To the reader: each result here is what a machine-learned model estimates the named functional would give, not a calculation or measurement. Some random noise has been added.

The table lists the ML-estimated HSE06 binding energy (energy released when two neutral defects form a neutral pair) for the 1NN complex of Bi substituting for Mo with one Mn atom adsorbed on the sheet in monolayer MoSe2 as 2.36 eV.
Note that the ML-estimated HSE06 pair dissociation energy (energy needed to split the neutral pair into isolated neutral defects) for W at an interstitial site immediately neighbouring Ti substituting for Al in AlAs is 1.21 eV.
Going by ML-estimated HSE06, the defect-pair binding energy for the Sb-on-O substitution and interstitial Au side by side in MgO (Fm-3m) (remark: all defects neutral) should be about 2.6 eV.
With ML-estimated HSE06, the neutral-state binding energy for the Mo_Si substitutional defect as a nearest neighbour of one Pd atom in an interstitial position in SiC (F-43m) is about 2.9 eV.
ML-estimated HSE06 neutral-pair binding energy (positive when the pair is more stable than its separate neutral parts) for one Ta atom in an interstitial position and an extra F atom between lattice sites on neighbouring sites in hexagonal La2O3: 4.0 eV.
ML-estimated HSE06 predicts the binding energy for a defect pair in monolayer MoSe2 with an added Mn atom on top of the layer next to an adsorbed Ti atom (remark: all defects neutral) to be 2.5 eV.
With exchange and correlation described by ML-estimated HSE06, the pair stabilization energy (energy saved by combining two neutral defects into a neutral complex) for tetragonal SrTiO3 containing the Fe_Sr substitutional defect and the Ag_Sr substitutional defect as nearest neighbours is 2.6 eV.
The neutral complex binding energy for a pair of adjacent defects in wurtzite ZnO comprising an extra Li atom between lattice sites and an interstitial Pt atom, according to ML-estimated HSE06, is 1.15 eV.
Using ML-estimated HSE06, we find that the complex binding energy (sum of the two neutral formation energies minus that of the neutral pair) for the 1NN complex of a single Au interstitial with a single Cl atom replacing C in SiC (P63mc) is about 2.3 eV.
The pair binding energy (energy of the isolated neutral defects minus that of the neutral pair) for a complex of an extra vanadium atom between lattice sites and the Ta_i defect at nearest-neighbour separation in zinc-blende CdTe, according to ML-estimated HSE06, is 3.0 eV.
